Estimated by a model fitted to DFT

Within ML-estimated r2SCAN+rVV10, Pm-3m ZrRu(111) on R-3m GaGeTe(0001) (remark: this method failed a lab check: work of separation) is found to have a work of separation of 1.94 J/m².
Within ML-estimated r2SCAN+rVV10, a tetragonal CrO2(101)/bcc Cs(110) junction is found to have a work of separation of 1.76 J/m².
a fcc Pt(100)/antifluorite Mg2Si(111) junction was studied in ML-estimated r2SCAN+rVV10 (remark: this method failed a lab check: work of separation), where its work of separation equals 3.51 J/m².
Within ML-estimated r2SCAN+rVV10, a rhombohedral Sr2NI(0001)/rhombohedral Cs2O(0001) junction is found to have a work of separation of 0.26 J/m².
an orthorhombic LaInO3(100)/perovskite LaRhO3(100) junction was studied in ML-estimated r2SCAN+rVV10, where its work of separation equals 3.12 J/m².
Within ML-estimated r2SCAN+rVV10, Cmcm CaTi2O4(001) on R-3c ZnCO3(10-14) (remark: this method failed a lab check: work of separation) is found to have a work of separation of 1.7 J/m².
Within ML-estimated r2SCAN+rVV10, P63/mmc Mg(0001) on P4/nmm SnO(001) (remark: this method failed a lab check: work of separation) is found to have a work of separation of 0.36 J/m².
an orthorhombic Ir2Si(010)/orthorhombic CaTiO3(001) junction was studied in ML-estimated r2SCAN+rVV10 (remark: this method failed a lab check: work of separation), where its work of separation equals 1.61 J/m².
Within ML-estimated r2SCAN+rVV10, Pnma Ru2Si(100) on Ibam Ba2ZnBi2(110) (remark: this method failed a lab check: work of separation) is found to have a work of separation of 1.77 J/m².
an antifluorite Na2O(111)/cubic Ge(100) junction was studied in ML-estimated r2SCAN+rVV10, where its work of separation equals 0.4 J/m².
Within ML-estimated r2SCAN+rVV10, I-4 Cu2ZnSnSe4(100) on Pm-3m UO3(100) is found to have a work of separation of 0.71 J/m².
Within ML-estimated r2SCAN+rVV10, a cubic MgAg(100)/wurtz-stannite Cu2CdSiSe4(010) junction (remark: this method failed a lab check: work of separation) is found to have a work of separation of 0.86 J/m².
Sb(0001)/Ni2B(112) was studied in ML-estimated r2SCAN+rVV10 (remark: this method has passed no lab check, and failed one on pairs that react), where its work of separation equals 1.95 J/m².
a tetragonal BaO2(001)/tetragonal Cu2HgSiTe4(001) junction was studied in ML-estimated r2SCAN+rVV10, where its work of separation equals 0.43 J/m².
Within ML-estimated r2SCAN+rVV10, P42/mnm V8N(100) on Pm-3m RuAl(110) is found to have a work of separation of 6.08 J/m².
Within ML-estimated r2SCAN+rVV10, a tetragonal Ni2B(101)/tetragonal SnO2(100) junction (remark: this method failed a lab check: work of separation) is found to have a work of separation of 2.08 J/m².